Machine-learning estimates.

## Cu3CaSe3 (R-3, no. 148)
ML-r²SCAN+rVV10 results
shear elastic modulus: 21.8 GPa

## In0.3125Ga0.6875As0.9375P0.0625/In0.125Al0.875As0.375P0.625 on Al0.9375Ga0.0625As(001)
ML-HSE06 + SOC results
remark: this method failed a lab check
ΔEc (In0.125Al0.875As0.375P0.625 relative to In0.3125Ga0.6875As0.9375P0.0625): 0.22 eV

## CaMg5S6 (C2/m), S vacancy
ML-DD-RSH-CAM results
remark: further charges may be stable
(0/-1) charge transition level above the VBM: 4.21 eV

## Tl3OCl (P63/mmc, no. 194)
ML-r²SCAN+rVV10 results
electron effective mass: 0.29 m0